Surrogate-model predictions

Fm-3m Ni(111) on Pnma PbCl2(100)
functional: surrogate r²SCAN+rVV10
remark: this method failed a lab check: work of separation
ideal work of separation: 0.99 J m⁻²

Fm-3m HfN(100) on Pm-3m BaNbO3(100)
functional: surrogate r²SCAN+rVV10
ideal work of separation: 1.81 J m⁻²

TaRu (101) (P4/mmm) grown on AgLaOS (001) (P4/nmm)
functional: surrogate r²SCAN+rVV10
remark: this method failed a lab check: work of separation
ideal work of separation: 2.28 J m⁻²

TiN (001) coating on Sb$_{2}$O$_{3}$ (100)
functional: surrogate r²SCAN+rVV10
remark: this method failed a lab check: a work of adhesion's change between two substrates
ideal work of separation: 0.43 J m⁻²

Tb (10-10) (P6$_{3}$/mmc) grown on ThN (111) (Fm-3m)
functional: surrogate r²SCAN+rVV10
ideal work of separation: 3.02 J m⁻²

TlInSe$_{2}$ (100) (I4/mcm) grown on RbLuSe$_{2}$ (0001) (R-3m)
functional: surrogate r²SCAN+rVV10
ideal work of separation: 0.28 J m⁻²

RbSmS$_{2}$ (0001) (R-3m) grown on Na$_{3}$As (0001) (P6$_{3}$/mmc)
functional: surrogate r²SCAN+rVV10
ideal work of separation: 0.6 J m⁻²

Al (110) (Fm-3m) grown on AuI (001) (P4$_{2}$/ncm)
functional: surrogate r²SCAN+rVV10
remark: this method failed a lab check: work of separation
ideal work of separation: 0.35 J m⁻²

ScSi (111) (Cmcm) grown on NiSi (001) (Pnma)
functional: surrogate r²SCAN+rVV10
ideal work of separation: 2.83 J m⁻²

Ta$_{3}$Al$_{2}$C (110) (P4$_{1}$32) grown on LiZnN (100) (F-43m)
functional: surrogate r²SCAN+rVV10
remark: this method failed a lab check: work of separation
ideal work of separation: 2.79 J m⁻²

Hf (0001) coating on TiSi (001)
functional: surrogate r²SCAN+rVV10
remark: this method has passed no lab check, and failed one on pairs that react
ideal work of separation: 3.4 J m⁻²

BaTiO$_{3}$ (100) (P4mm) grown on ThSe$_{2}$ (100) (Pnma)
functional: surrogate r²SCAN+rVV10
ideal work of separation: 0.38 J m⁻²